These calculated values have been blurred a little, so none is exact

Task: estimate the approximate HSE06 hybrid DFT result for S on O's site in α-quartz SiO2 (P3221) (remark: at or just beyond a band edge in HSE06).
Answer: acceptor ionization energy (0/-) 7.71 eV

Q: What does approximate HSE06 hybrid DFT give for a Ca-on-Hf substitution next to a S-on-O substitution in monoclinic HfO₂ (remark: Ca_Hf–S_O(+4) may not be converged)?
A: The E(4+/2+) - E_VBM is 1.79 eV.

Q: What does approximate HSE06 hybrid DFT give for C on O's site next to Y on Al's site in alpha-Al2O3 (R-3c) (remark: the host may rearrange around C_O–Y_Al(+2))?
A: The E(3+/2+) - E_VBM is 2.25 eV.

Q: What does approximate HSE06 hybrid DFT give for As on Si's site next to P on Si's site in zinc-blende SiGe (F-43m) (an ordered alloy) (remark: As_Si–P_Si(+1) can rearrange into a lower defect; As_Si–P_Si can rearrange into a lower defect)?
A: The E(2+/+) - E_VBM is 1.12 eV.

Task: estimate the approximate HSE06 hybrid DFT result for a C monovacancy next to a C monovacancy in 4H-SiC.
Answer: E(4+/3+) - E_VBM 0.68 eV

Task: estimate the approximate HSE06 hybrid DFT result for a Ga-on-Al substitution next to a Ti-on-Al substitution in wurtzite AlN (P6₃mc).
Answer: acceptor ionization energy (0/-) 4.46 eV

Task: estimate the approximate HSE06 hybrid DFT result for a Fe-on-Ga substitution next to interstitial H in hexagonal GaN.
Answer: E(+/0) - E_VBM 1.08 eV

Task: estimate the approximate HSE06 hybrid DFT result for Ge on Zr's site next to N on O's site in monoclinic ZrO2 (P21/c).
Answer: E(3+/+) - E_VBM 1.68 eV

Q: What does approximate HSE06 hybrid DFT give for a B substitutional next to a Zn substitutional in Si-I?
A: The E(-/2-) - E_VBM is 0.67 eV.

Task: estimate the approximate HSE06 hybrid DFT result for a C-on-O substitution next to a N-on-O substitution in HfZrO₄ (Pc) (alloy in an ordered configuration) (remark: a level of C_O–N_O may be missing).
Answer: E(-/3-) - E_VBM 4.12 eV

Task: estimate the approximate HSE06 hybrid DFT result for a Ti-on-Mg substitution next to a Mg monovacancy in rock-salt MgO.
Answer: E(2+/+) - E_VBM -0.48 eV

Task: estimate the approximate HSE06 hybrid DFT result for a B monovacancy in hexagonal BN (remark: v_B(-3) may not be converged; v_B can rearrange into a lower defect).
Answer: E(2-/3-) - E_VBM 4.57 eV